# A fitted model's guesses for possibly hypothetical materials

MgCu4Ga3 (R3); ML-r²SCAN; predicted band gap Eg: 0.00 eV
Zn2V3O8 (R-3m); ML-HSE06; electronic part of the relative permittivity (εel): 5.17
RhTe2 contact to 1L-h-BN; ML-r2SCAN+rVV10; unrelaxed interfacial cleavage energy: 0.25 J/m2
amorphous Ta0.44Te0.23Ge0.19Ti0.14O2.22; ML-r2SCAN+rVV10 (remark: a learned potential made the glass); modulus of elasticity: 76 GPa